Surrogate-model predictions for possibly hypothetical materials (not simulated directly):

formula; symmetry; method; unscreened intraband plasma energy [eV]
YNi₅Au₆; Cmmm; ML-r2SCAN meta-GGA; 3.7
Sc₃Rh₄; R3̄; ML-r2SCAN meta-GGA; 2.9
Sc₆Zn₉In₂Ga₂Ni₉; Immm; ML-r2SCAN meta-GGA; 3.5
MgCuIn₁₄; P4/mmm; ML-r2SCAN meta-GGA; 7.9